Learned estimates of DFT results for known or invented materials (not simulated directly)

At the ML-DFT (r2SCAN) level, orthorhombic BaLaAu₁₀ [Pmmm] shows a reflectance (650 nm) of 61.0 %.

At the ML-DFT (r2SCAN) level, monoclinic copper zirconate [P2₁/m] shows an elastic constant (C44) of 57.4 GPa.

At the ML-r2SCAN shifted to the HSE06 gap level, rhombohedral As₈TlO₆ [R3̄] shows a refractive index at 589 nm (across c) of 2.60.

According to ML-r2SCAN+rVV10, Tl2TeSe3 [Pnma] has a mean sound speed of 1.39 km/s.

At the ML-DFT (r2SCAN) level, trigonal Sc₄Mg₃Zn₂ [P3̄m1] shows a resistivity times mean free path along best axis of 18.4 ×10⁻¹⁶ Ω m².

At the ML-r2SCAN+rVV10 shifted to the HSE06 gap level, monoclinic K₂MgZrSe₄ [P2/m] shows a birefringence at long wavelengths of 0.29.

According to ML-DFT (r2SCAN), trigonal PtHfTeSe₆ [P3̄1c] has a distance to the next valence band of 0.069 eV.

At the ML-DFT (r2SCAN) level, hexagonal ScSnAg [P6̄2m] shows a vibrational free energy (50 K) of 23.5 meV/atom.

At the ML-DFT (r2SCAN) level, hexagonal In₂GaVO₆ [P6̄m2] shows an elastic constant (C12) of 164 GPa.

At the ML-DFT (r2SCAN) level, hexagonal ZrPd₃ [P6₃/mmc] shows a mean interband ε2 from 800 to 2500 nm of 15.8.

At the ML-DFT (r2SCAN) level, hexagonal LaYMg₁₄ [P6̄m2] shows an elastic constant (C33) of 74 GPa.

At the ML-DFT (r2SCAN) level, monoclinic CaMnV₆Pd₁₀ [P2₁/m] shows a volume of 15.3 Å³/atom.

At the ML-r2SCAN+U level, rhombohedral Ga₃ScO₆ [R3] shows a bulk over shear modulus of 2.41.

According to ML-DFT (r2SCAN), tetragonal Al₆Cr₂GeRu [P4/mbm] has a volume of 15.2 Å³/atom.

At the ML-DFT (r2SCAN) level, tetragonal Hf₂Cu₂PdPt [P4/nmm] shows a lowest plasmon of 12.9 eV.

According to ML-DFT (LDA), orthorhombic YGeBi [Cmcm] has a volume of 23.8 Å³/atom.